| compound | theory | remark | total dielectric constant (electronic + ionic) |
|---|---|---|---|
| a-In$_{2}$O$_{3}$–MgO–SiO$_{2}$ (51.5 mol% In$_{2}$O$_{3}$, 31.8 mol% MgO, 16.7 mol% SiO$_{2}$) | ML-r²SCAN | a learned potential made the glass | 13.7 |